Values estimated by a neural network

[ML-HSE06 on a learned potential's paths] cubic double perovskite AlO6SbSr2, oxygen diffusion via vacancies, ion charge: -2, path: the easiest: E_mig = 0.80 eV
[ML-r2SCAN] N3Nd4Si (R-3m), (01-18) surface plane: E_vac − EF = 2.43 eV
[ML-r2SCAN+rVV10 with HSE06 band edges] R-3m TlErS2(0001) on P2/c InNbO4(110) (remark: 4f levels left out): valence band offset of TlErS2 with respect to InNbO4 = 3.67 eV
[ML-HSE06] CaAl3GaSe3S4 (P321), (03-32) surface, from the bulk band edges: ionisation energy = 6.98 eV
[ML-r2SCAN] AlPt2SbTi2 (I-42d): mh = 1.93 m₀
[ML-r2SCAN] AgCu2Y3 (P4/mmm): G = 34.3 GPa
[ML-r2SCAN+U] BaLa2MnO6 (P21/c), paired Mn-on-Ba and Ba-on-Mn antisites, charge: 0: swap energy ΔE_swap for two nearby atoms = 4.62 eV
[ML-HSE06+SOC] AlAs1−xSbx (x = 0.125)–In0.375Ga0.625As0.9375Sb0.0625 heterointerface on a (001) GaAs substrate (remark: this method failed a lab check): valence band offset of AlAs0.875Sb0.125 with respect to In0.375Ga0.625As0.9375Sb0.0625 = -0.54 eV
[ML-r2SCAN] N28Ti27 (P-3m1): heat of formation = -1.91 eV/atom
[ML-r2SCAN] a-SiO2/a-HfO2 (oxide layer: 75% Pb + 25% Al) (remark: a learned potential made the glass; this method failed a lab check; the HfO2 is largely crystalline): Vth shift = -0.753 V
[ML-r2SCAN] Ga2MgSrZn2 (P-3m1): heat of formation = -0.35 eV/atom
[ML-r2SCANh] BiCaO5V (Pbca): static dielectric constant ε0 = 14.3
[ML-r2SCAN] Hf contact on 4H-SiC (0001): interface energy = -0.34 J/m2
[ML-r2SCAN with HSE06 band edges] Nb3Os contact on Ge (111) (remark: this method failed a lab check): n-type Schottky barrier height = 0.51 eV
[ML-r2SCAN] LiPSSi (Pca21), neutral sulfur-site vacancy, at the S-rich extreme: defect formation energy = 3.37 eV
[ML-r2SCAN+rVV10] ordered Zn0.75Hg0.25Te (P-1): predicted energy band gap = 1.15 eV